Calculated results with some random noise added

Formula & System & Theory & Remark & Triple acceptor level (3−/2−) above E_v [eV] \\
\hline
α-Al₂O₃ & fluorine-on-oxygen substitution adjacent to a hafnium-on-aluminum substitution (FO–HfAl) & approximate DFT-HSE06 & some electrons of F_O–Hf_Al(-3) may be the host's own & 7.56 \\